Estimates for ideal, clean interfaces

Formula & Functional & Remark & Ideal work of separation [J/m2] \\
\hline
Pb(111)/fluorite-structured CeO$_2$(110) interface & estimated r2SCAN+rVV10 & this method failed a lab check: a work of adhesion's change between two substrates & 0.9 \\
film of TaP(103) (I4$_1$md) on InSb(110) (F$\bar{4}$3m) & estimated r2SCAN+rVV10 & this method failed a lab check: work of separation & 0.9 \\